# ML estimates for possibly hypothetical materials

1. Hf(HPO₄)₂·H₂O in P2₁/c, O vacancy (V_O): ML-HSE06 hybrid DFT (remark: further charges may be stable) (0/1−) CTL above the VBM 6.39 eV
2. amorphous Na39Si38Y23 oxide: ML-r2SCAN meta-GGA (remark: a learned potential made the glass) total dielectric constant (electronic + ionic) 8.8